Machine-learning estimates, not calculations

Q: What does ML-HSE06 give for the Cl–S complex (Cl_{i}–S_{O}) in HfSiO4 (I41/amd) (remark: shallow levels aren't counted)?
A: The acceptor level (0/−) below E_c is 3.3 eV.

Task: estimate the ML-estimated HSE06 result for F on N's site next to interstitial C in wurtzite GaN (P63mc).
Answer: binding energy of the complex (energy cost of separating the pair) for neutral pair from neutral constituents 2.46 eV

Task: estimate the ML-estimated HSE06 result for the Cr–Si complex (Cr_{i}–Si_{C}) in cubic diamond (C).
Answer: binding energy of the complex (energy cost of separating the pair) for (Si_{C}-Cr_{i})•• formed from Si_{C}× + Cr_{i}•• 0.48 eV

Q: What does estimated HSE06 give for Mo migration by the interstitial mechanism in GeO2 (P3121) (α-quartz, charge +2)?
A: The migration barrier is 1.26 eV.

Q: What does estimated r²SCAN give for diffusion of interstitial Al in tetragonal SrTiO3 (charge state +3)?
A: The migration barrier is 0.82 eV.

Task: estimate the surrogate HSE06 result for the Y–Se complex (YCe–SeO) in ceria (CeO2).
Answer: binding energy of the complex (energy cost of separating the pair) for (Se_{O}-Y_{Ce})••• formed from Se_{O}•••• + Y_{Ce}′ 1.23 eV

Task: estimate the ML-r²SCAN result for V_{Ta}-mediated Zn_{Ta} diffusion in rock-salt TaC.
Answer: migration barrier 4.35 eV

Task: estimate the ML-estimated HSE06 result for the Sb–Ge complex (SbSi–GeZr) in zircon-type ZrSiO4.
Answer: binding energy of the complex (energy cost of separating the pair) for neutral pair from neutral constituents 0.9 eV

Q: What does ML-HSE06 give for Lu on Hf's site next to a vacancy of Hf in monoclinic HfO2 (P21/c)?
A: The binding energy of the complex (energy cost of separating the pair) for (Lu_{Hf}-V_{Hf})′ formed from Lu_{Hf}′ + V_{Hf}× is 0.25 eV.

Task: estimate the surrogate HSE06 result for the Ti–Si complex (TiMo–SiMo) in 2H-MoS2 (P63/mmc).
Answer: binding energy of the complex (energy cost of separating the pair) for neutral pair from neutral constituents 0.22 eV

Q: What does ML-estimated HSE06 give for the Na–Y complex (Na_{i}–Y_{Ti}) in anatase (TiO2) (remark: shallow levels aren't counted)?
A: The double donor level (2+/+) above E_v is 0.85 eV.

Q: What does ML-HSE06 give for the Zn–Al complex (ZnZr–AlZr) in monoclinic ZrO2?
A: The binding energy of the complex (energy cost of separating the pair) for Fermi energy at mid-gap is -0.03 eV.

Task: estimate the surrogate r²SCAN result for W migration by the interstitial mechanism in SiC (P63mc) (4H, charge +1).
Answer: migration barrier 2.04 eV

Q: What does surrogate HSE06 give for the Ni–Na complex (Ni_{i}–Na_{Mg}) in MgO (Fm-3m) (remark: shallow levels aren't counted)?
A: The double donor level (2+/+) above E_v is 0.93 eV.

Q: What does ML-HSE06 give for the Ti–In complex (TiLa–InLa) in rhombohedral LaAlO3 (R-3c) (remark: shallow levels aren't counted)?
A: The double donor level (2+/+) above E_v is 0.13 eV.

Q: What does ML-estimated HSE06 give for Sr on La's site next to Zn on La's site in hexagonal La2O3 (P-3m1) (remark: shallow levels aren't counted)?
A: The acceptor level (0/−) above E_v is 1 eV.